Estimates for ideal, clean interfaces

P-31c Ti3O(0001) on R-3c CaCO3(0001) was studied in ML-estimated r2SCAN+rVV10 (remark: this method failed a lab check: work of separation), where its work of separation equals 1.82 J/m². a film of Ac(100) [Fm-3m] on TmIn3(100) [Pm-3m] was studied in ML-estimated r2SCAN+rVV10, where its work of separation equals 1.92 J/m².